{"compound": "Au2 N1 Sn1", "space_group": "No. 59", "method": "ML-r2SCAN", "volume per atom [Å^3/atom]": 18.2}